Estimated by a model fitted to DFT

Within surrogate r2SCAN+rVV10, Ag(100) (Fm-3m) with a CuAu<sub>3</sub>(110) (Pm-3m) overlayer is found to have a work of separation (WoS) of 2.48 J/m^2.